Estimates, from a fitted model

# ML-estimated Debye temperature [K]; ML-estimated Young modulus [GPa]
V7P8: 611, 270
TaSi4As4: 389, 150
Y2Co12Sb7: 338, 160
NbRhS4: 295, 79
SrY2NiO5: 420, 180
Hf0.06Ti0.94: 367, 120
ScCP2: 445, 130
SiBi: 169, 47
Ga5Mo3: 364, 200
Sr0.41Ca0.59PPd3: 227, 120
ClSb6: 172, 41
MnSb3Rh: 233, 100
ZnNiTe2: 203, 56
VBi [Fm-3m]: 197, 90
Re0.5Mo0.5: 378, 340
MgSnAs2 [I-42d, no. 122]: 265, 60
TaTe5Rh [Cmcm, no. 63]: 169, 54
Zr3Ge4Os4: 337, 260
RhSb1.6Sn0.4: 280, 150
K6B2RuS8: 215, 24
Hf4.5Fe0.5P: 254, 180
SbPd2: 192, 68
HfBr2.82O0.05: 136, 27
La7Zn3: 165, 41